Machine-learning estimates for materials that may not exist:

BaSr$_2$Bi$_2$ in P$\bar{3}$m1 by ML-r2SCAN shifted to the HSE06 gap + spin-orbit coupling -> direct absorption onset at α = 10 μm⁻¹ 1.66 eV
Sr₂ErCu₂TaO₈ in No. 123 by ML-r2SCAN shifted to the HSE06 gap -> direct absorption onset at α = 10 μm⁻¹ 3.37 eV
SrCa$_3$S$_4$ in Cmmm by ML-r2SCAN shifted to the HSE06 gap -> direct absorption onset at α = 10 μm⁻¹ 4.29 eV
SrCaCu(TaO$_4$)$_2$ in P$\bar{1}$ by ML-r2SCAN shifted to the HSE06 gap -> direct absorption onset at α = 10 μm⁻¹ 4.49 eV